| Compound | Symmetry | System | Method | Valence band maximum below the vacuum level [eV] |
|---|---|---|---|---|
| BeNb2N4 | Fd-3m | (111) surface, from the bulk band edges | ML-HSE06 | 4.54 |